Q: What does ML-DFT-r2SCAN give for a (110)-oriented surface of Hf₅HgSnBi₂ [Cmcm]?
A: The workfunction is 4.12 eV.

Task: estimate the ML-DFT-r2SCAN result for La₂PrAs [Cmcm].
Answer: plasma frequency 2.13 eV